A fitted model's guesses for materials that may not exist

* Ni2Pt9Zn in P4/mmm: ML-r²SCAN imaginary part of the dielectric constant due to interband transitions at 0.5 eV 133